ML-r2SCAN meta-GGA predicts that tetragonal HgMgP4Si2 (space group I-4, No. 82) has a hole effective mass along the c axis of 0.58 m0. ML-r2SCAN meta-GGA gives orthorhombic CaMgO2 (space group Pna21, No. 33) a hole effective mass along the c axis of 2.90 m0. ML-r2SCAN meta-GGA gives monoclinic O8SnTiZr2 (space group P2, No. 3) a hole effective mass along the c axis of 3.6 m0. ML-r2SCAN+rVV10 gives Sb3PS6 (space group Cmc21) a hole effective mass along the c axis of 1.64 m0. ML-r2SCAN+rVV10 gives orthorhombic Se4SiTl4 (space group Pnma, No. 62) a hole effective mass along the c axis of 1.52 m0. ML-r2SCAN meta-GGA predicts that orthorhombic B2O4Zn (space group Imma, No. 74) has a hole effective mass along the c axis of 2.61 m0. ML-r2SCAN+rVV10 gives Tl4La3BiS8 (space group R-3m) a hole effective mass along the c axis of 0.286 m0. ML-r2SCAN+rVV10 predicts that tetragonal HfP2Se8 (space group P-4n2, No. 118) has a hole effective mass along the c axis of 1.35 m0. ML-r2SCAN+rVV10 predicts that tetragonal C8H9CuF8O4Sb (space group P4/nmm, No. 129) has a hole effective mass along the c axis of 5.6 m0. ML-r2SCAN+rVV10 predicts that trigonal CaCl6RbRh (space group P-31m, No. 162) has a hole effective mass along the c axis of 14.4 m0. ML-r2SCAN+rVV10 gives tetragonal Br4IRb (space group I4/mcm, No. 140) a hole effective mass along the c axis of 15.8 m0. ML-r2SCAN+U gives orthorhombic Ho3O7W (space group C2221, No. 20) a hole effective mass along the c axis of 2.64 m0. ML-r2SCAN meta-GGA predicts that rhombohedral O4SiSr2 (space group R-3, No. 148) has a hole effective mass along the c axis of 8.6 m0. ML-r2SCAN meta-GGA predicts that orthorhombic KMnS3Sc (space group Cmcm, No. 63) has a hole effective mass along the c axis of 3.8 m0. ML-r2SCAN meta-GGA gives hexagonal HO12Sr5V3 (space group P63/m, No. 176) a hole effective mass along the c axis of 8.4 m0. ML-r2SCAN+U predicts that Ac2CoPuO8 (space group P-1) has a hole effective mass along the c axis of 3.0 m0.